Compound & Space group & Functional & Remark & Highest phonon wavenumber at q = 0 (without LO–TO splitting) [cm^-1] \\
\hline
LiCa$_{4}$IrW$_{2}$O$_{12}$ & P4/mmm, No. 123 & ML-r²SCAN+U & without LO-TO splitting & 867 \\
Li$_{2}$Si(CN$_{2}$)$_{3}$ & R$\bar{3}$c, No. 167 & ML-r²SCANh & without LO-TO splitting & 2314 \\
Ba$_{2}$ZnSi$_{2}$WSe$_{2}$O$_{14}$ & P$\bar{1}$, No. 2 & ML-r2SCAN & without LO-TO splitting & 1034 \\
Mg$_{28}$Si$_{18}$Sn$_{7}$Ge$_{5}$ & P321, No. 150 & ML-r2SCAN & without LO-TO splitting & 383 \\
ScRh$_{3}$S$_{4}$F$_{4}$ & Cc, No. 9 & ML-r2SCAN & without LO-TO splitting & 502 \\
BaSm2S4 & P21212 & ML-r²SCAN+rVV10 & without LO-TO splitting & 324 \\
La3AsP2S9O3 & P2 & ML-r2SCAN & without LO-TO splitting & 869 \\
LaThCu$_{8}$Ge$_{8}$Ir$_{8}$ & I4/m, No. 87 & ML-r2SCAN & without LO-TO splitting & 293 \\
CaVTeO6 & P-31c & ML-r2SCAN & without LO-TO splitting & 722 \\
RaAg$_{2}$O$_{4}$ & I4$_{1}$/a, No. 88 & ML-r2SCAN & without LO-TO splitting & 593 \\
NaSbSe3 & C2/m & ML-PBE0 & without LO-TO splitting & 246 \\
Ra$_{3}$SrTa$_{2}$O$_{9}$ & P321, No. 150 & ML-HSE06 & without LO-TO splitting & 822 \\
vanadium(III) phosphate & Pnma, No. 62 & ML-r2SCAN & without LO-TO splitting & 1180 \\
Ba3In2Br3F8 & P63/m & ML-r2SCAN & without LO-TO splitting & 415 \\
CeSi$_{3}$O$_{8}$ & P3$_{2}$21, No. 154 & ML-r2SCAN & without LO-TO splitting & 1137 \\
Na$_{2}$Cr$_{3}$Hf$_{4}$Si$_{3}$O$_{24}$ & P1, No. 1 & ML-r2SCAN & without LO-TO splitting & 1116 \\
BaSrSn2Bi & Imm2 & ML-r²SCAN+rVV10 & without LO-TO splitting & 156 \\
ScNiP & Pnma, No. 62 & ML-r2SCAN & without LO-TO splitting & 377 \\
La2SiO4 & Cc & ML-r2SCAN & without LO-TO splitting & 835 \\
Sn11RuO24 & Pmmm & ML-r2SCAN & without LO-TO splitting & 781 \\
ScO4Au & P21 & ML-r2SCAN & without LO-TO splitting & 783 \\
AlVSn & P6/mmm, No. 191 & ML-r2SCAN & without LO-TO splitting & 347 \\
CsVOS2 & P21/m & ML-r²SCAN+rVV10 & without LO-TO splitting & 995 \\
Ca$_{3}$InN$_{3}$ & P6$_{3}$/m, No. 176 & ML-r2SCAN & without LO-TO splitting & 576 \\
SrV(BO$_{3}$)$_{2}$ & R$\bar{3}$, No. 148 & ML-r²SCAN+U & without LO-TO splitting & 1240 \\
SrBe$_{5}$ & P6/mmm, No. 191 & ML-r2SCAN & without LO-TO splitting & 624 \\
Ti$_{3}$O$_{3}$N$_{2}$ & Cmcm, No. 63 & ML-r²SCANh & without LO-TO splitting & 805 \\
Dy$_{3}$MgO & Imma, No. 74 & ML-r²SCAN+rVV10 & without LO-TO splitting & 391 \\
Al$_{3}$O$_{4}$(OH) & Cc, No. 9 & ML-r2SCAN & without LO-TO splitting & 2725 \\
HfC$_{2}$O$_{6}$ & P4$_{2}$/mnm, No. 136 & ML-r2SCAN & without LO-TO splitting & 1691 \\
Ba$_{5}$Sb$_{2}$O$_{2}$ & Ima2, No. 46 & ML-r2SCAN & without LO-TO splitting & 342 \\
Fe$_{3}$Ir & P6$_{3}$/mmc, No. 194 & ML-r2SCAN & without LO-TO splitting & 284 \\